Machine-learning estimates, not calculations

[estimated DFT-HSE06] wurtzite GaN (P63mc), Be on Ga's site next to Ta on Ga's site (remark: shallow levels aren't counted): transition level ε(+1/0) measured from the VBM = 2.97 eV
[estimated DFT-HSE06] cubic yttria (#206), Ca_Y–Naᵢ pair (remark: shallow levels aren't counted): transition level ε(+1/0) measured down from the CBM = 5.29 eV
[surrogate DFT-HSE06] 4H-silicon carbide, Ag_Si–Cl_C pair: pairing energy ((Ag_Si–Cl_C)⁻¹ from Ag_Si⁻² + Cl_C⁺¹, positive = bound) = 3.95 eV
[ML-DFT-HSE06] m-zirconium dioxide, Ba_Zr–Sn_Zr pair: pairing energy (neutral defects, positive = bound) = 0.69 eV
[ML-predicted DFT-HSE06] β-Ga2O3 (C2/m), Na on Ga's site next to interstitial H: pairing energy ((Na_Ga–Hᵢ)⁰ from Na_Ga⁻¹ + Hᵢ⁺¹, positive = bound) = 1.12 eV
[ML-DFT-HSE06] monoclinic IGZO (InGaZnO₄) (#10), Ga_O–Zn_Ga pair, ordered alloy structure: pairing energy ((Ga_O–Zn_Ga)⁻¹ from Ga_O⁰ + Zn_Ga⁻¹, positive = bound) = 0.55 eV
[estimated DFT-HSE06] alpha-quartz GeO2 (P3121), Ca on Ge's site next to Ca on Ge's site (remark: shallow levels aren't counted): transition level ε(−3/−4) measured from the VBM = 4.28 eV
[ML-predicted DFT-HSE06] monoclinic HfO2 (P21/c), N on O's site next to interstitial Ni (remark: shallow levels aren't counted): transition level ε(−2/−3) measured from the VBM = 5.66 eV
[ML-predicted DFT-HSE06] rutile stannic oxide (#136), Mg_Sn–Hᵢ pair: pairing energy (neutral defects, positive = bound) = 2.97 eV
[surrogate DFT-HSE06] sinoite (disilicon dinitride oxide), C_N–Sc_Si pair: pairing energy ((C_N–Sc_Si)⁺¹ from C_N⁺¹ + Sc_Si⁰, positive = bound) = 0.75 eV
[surrogate DFT-HSE06] β-silicon nitride, P_Si–Sn_Si pair (remark: shallow levels aren't counted): transition level ε(−3/−5) measured from the VBM = 5.63 eV
[ML-predicted DFT-HSE06] alpha-Al2O3 (R-3c), Ba on Al's site next to Y on Al's site: pairing energy ((Ba_Al–Y_Al)⁺¹ from Ba_Al⁺¹ + Y_Al⁰, positive = bound) = 0.46 eV
[ML-predicted DFT-r2SCAN] TaN (P-6m2), vanadium migration by the vacancy mechanism, WC-type, on N's site, paired with a vacancy of N: migration barrier = 4.77 eV
[surrogate DFT-r2SCAN] rocksalt titanium monocarbide, diffusion of the Ta_Ti-Va_Ti complex: migration barrier = 5.27 eV
[ML-DFT-r2SCAN] C54 titanium disilicide, diffusion of the Zn_Si-Va_Si complex: migration barrier = 1.09 eV
[surrogate DFT-HSE06] rhombohedral LaAlO3 (R-3c), Mg on Al's site next to W on La's site (remark: shallow levels aren't counted): transition level ε(+1/0) measured from the VBM = 3.21 eV